## Ga14AgMg [P4/mmm], (113)-oriented surface
ML-RPBE results
Ead of Cl using RPBE: -0.86 eV

## CoTiGe [Pnna]
ML-r2SCAN results
plasma frequency ωp: 1.62 eV

## AgCs3Te2 [R-3c]
ML-HSE06 results
estimated E_gap: 2.76 eV

## C16H16N2O10Zn [P1]
ML-r2SCAN+rVV10 results
effective mass (holes): 11.1 mₑ

## In0.375Al0.3125Ga0.3125As/In0.1875Al0.75Ga0.0625As0.875Sb0.125 on AlAs0.4375Sb0.5625(110)
ML-HSE06 + spin-orbit coupling results
remark: this method failed a lab check
conduction band offset ΔEc (positive if lower in In0.375Al0.3125Ga0.3125As): 0.53 eV

## Nb3CoRu8 [R-3m], (01-15) surface
ML-r2SCAN results
work function Φ: 4.52 eV

## amorphous silicon magnesium oxynitride (Si0.68Mg0.32O1.463N0.145)
ML-r2SCAN results
remark: a learned potential made the glass
energy of formation (E_form): -2.72 eV/atom

## Pr2ZrS5 [Pnma], (101) surface
ML-r2SCAN+D4 results
surface formation energy: 0.81 J/m²